Fd-3m ZnAl2O4(110) on I41/a SrAu2O4(110) by ML-r2SCAN+rVV10 with HSE06 band edges -> valence band offset (film relative to the substrate) -0.7 eV
β-TeO3(0001)/tetragonal K2MgH4(001) heterointerface by ML-r2SCAN+rVV10 with HSE06 band edges -> valence band offset (film relative to the substrate) -1.8 eV
orthorhombic PdSe2(001)/hexagonal MoSe2(0001) heterointerface by ML-r2SCAN+rVV10 with HSE06 band edges -> valence band offset (film relative to the substrate) 0.3 eV
cubic GaSb(110)/rhombohedral KLuS2(0001) heterointerface, coincidence cell 2 by ML-r2SCAN+rVV10 with HSE06 band edges -> valence band offset (film relative to the substrate) -0.3 eV